Output of a DFT surrogate for materials that may not exist.

Calculations on RbScO2 (P212121) with ML-r2SCAN meta-GGA yield a m_h* of 6 m₀.
Calculations on Ni(001)/In2O3(110) (bixbyite type) with ML-r2SCAN+rVV10 with HSE06 band edges yield an electron injection barrier of -0.2 eV.
With ML-HSE06 + SOC, we obtain for the In0.125Al0.375Ga0.5N–InAlN (25% In) heterointerface (substrate: ZnO(0001)) (remark: this method failed a lab check) a valence band offset of In0.125Al0.375Ga0.5N with respect to In0.25Al0.75N of 0.1 eV.
With ML-r2SCAN meta-GGA, we obtain for Sn5LuC6 (C2/m, No. 12) an incompressibility of 121 GPa.
Calculations on Ca10ZnO11HF (R3m, No. 160) with ML-r2SCAN+rVV10, averaged at 300 K yield an average effective mass of holes of 6 m₀.
Calculations on an As(0001) contact to 1L-GaS with ML-r2SCAN+rVV10 with HSE06 band edges (remark: this method failed a lab check) yield an electron injection barrier of 0.8 eV.
Calculations on the (001) face of GeSi2S6 (C2/c, No. 15) with ML-r2SCAN meta-GGA yield a VBM depth below vacuum of 6.3 eV.
With ML-r2SCAN meta-GGA, we obtain for the (111) face of InCe3C (Pm-3m, No. 221) a surface energy of 1.1 J m⁻².
With ML-r2SCAN meta-GGA, we obtain for AuTi in contact with a-ZrO2, interfacial oxygen 4.5 nm⁻² (remark: a learned potential made the glass; this method failed a lab check) an effective workfunction Φ_eff of 3.9 eV.
Calculations on ZrMgSm2O6 (P21/c, No. 14) with ML-HSE06 hybrid DFT yield a static k value of 22.
Calculations on amorphous La69Si18Al13 oxide with ML-r2SCAN meta-GGA (remark: a learned potential made the glass) yield a predicted band gap including tail states of 4.2 eV.
Calculations on GaN(0001) contacted by LaPt2 with ML-r2SCAN meta-GGA yield a γ_int of 1.2 J m⁻².
With ML-HSE06 + SOC, we obtain for the Zn0.6875Cd0.3125Se0.8125Te0.1875–GaAsSb (25% Sb) heterointerface (substrate: In0.375Al0.625As(001)) (remark: this method failed a lab check) a valence band offset of Zn0.6875Cd0.3125Se0.8125Te0.1875 with respect to GaAs0.75Sb0.25 of -0.8 eV.
With ML-r2SCAN with HSE06 band edges, we obtain for AlP(001) contacted by MgIn (remark: this method failed a lab check) an electron injection barrier of 0.5 eV.
Calculations on the InGaAs (75% In)–InAlSb (31.25% In) heterointerface (substrate: GaSb(001)) with ML-HSE06 + SOC (remark: this method failed a lab check) yield a valence band offset of In0.75Ga0.25As with respect to In0.3125Al0.6875Sb of -0.3 eV.
With ML-r2SCAN meta-GGA, we obtain for Na6SbAsO6 (Fmm2, No. 42) an incompressibility of 48 GPa.